* hexagonal YBiH (space group P-6m2, hexagonal): ML-optB86b-vdW predicted energy band gap 0.00 eV
* CaWO₄(001)/BeS(110) interface: ML-r2SCAN+rVV10 (remark: this method failed a lab check) work of separation (WoS) 0.62 J m⁻²